Estimates, from a fitted model

# ML-estimated volume per atom [Å³]; ML-estimated coefficient of linear thermal expansion [10⁻⁶ K⁻¹]
Cr2MoH4CO4 = 9.6, 11.6
Rb4Fe3O6F4 = 16.5, 24.7
Rb2Ga2Ge3S10 = 26, 16.1
ErCoGe0.2Sn0.8 = 19.3, 12.3
Sr2SmCu4Sb4P = 23, 16.0
K1.4Rb0.6FeP2S6 = 25, 20.0
BAsI3Cl11 = 29, 31.8
MgFeF5 = 12.3, 11.4